These calculated values have been blurred a little, so none is exact.

With approximate r2SCAN+rVV10 with HSE06 band edges, the hole barrier from the lower sheet into the upper for CF/WSi2N4 bilayer (remark: this method failed a lab check: barrier for holes) is about 3.07 eV.
Applied to B in place of Al or Ga at the interface of Al0.25Ga0.75As on GaAs(001) (1.56×10¹⁴ per cm²), approximate DFT-HSE06 gives the segregation energy (from the interior of Al0.25Ga0.75As) as -0.04 eV.
The approximate DFT-HSE06 prediction for the binding energy (positive if they attract) (C_N(-1) + v_N(0) → C_N–v_N(-1)) of C_N–V_N in beta-Si3N4 is 0.36 eV.
Approximate DFT-r2SCAN predicts the energy relative to the main interface site (in place of Al, in the interior of In0.5Al0.5P) for an interfacial Sc impurity occupying the Al, Ga or In site in the In0.5Al0.5P-on-In0.5Ga0.5P(001) heterostructure (1.55×10¹⁴ atoms/cm²) to be 0.04 eV.
Density functional theory with approximate r2SCAN with HSE06 band edges puts the hole barrier for ScSi on β-Ga2O3(001) (remark: this method failed its lab check) at 4.6 eV.
System: a Si1−xGex (x = 0.1875)/Si1−xSnx (x = 0.03125) heterostructure, strained to Si0.5Ge0.5 (001); functional: approximate HSE06 with spin–orbit coupling; hole barrier from the first layer into the second: 0.1 eV.
For the ScIr2/SiGe(110) contact (remark: this method failed its lab check), the hole barrier at the approximate r2SCAN with HSE06 band edges level of theory is about -0.1 eV.
The table lists the approximate r2SCAN+rVV10 with HSE06 band edges electron barrier from the lower sheet into the upper for ZrNCl on MoSe2 as -0.9 eV.
Based on approximate r2SCAN with HSE06 band edges, the hole barrier for NiP on SiGe(110) (remark: this method failed its lab check) is estimated at 0.75 eV.
The entry for Nb on Zr's site next to interstitial F in monoclinic ZrO2 (P21/c) (remark: Nb_Zr–F_i can rearrange into a lower defect; the host may rearrange around F_i(0); F_i can rearrange into a lower defect) records the approximate DFT-HSE06 binding energy (positive if they attract) (between neutral defects) as about 2.8 eV.
Question: For diffusion of interstitial Al in orthorhombic Si2N2O (Cmc21, q = +3), what is the upper bound on the migration barrier (in all three dimensions) in approximate DFT-r2SCAN? Answer: about 3.6 eV.
System: Mg_Zr–H_i in monoclinic ZrO2 (P21/c); functional: approximate PBE0; transition level above valence band (-1/-3): about 4.74 eV.
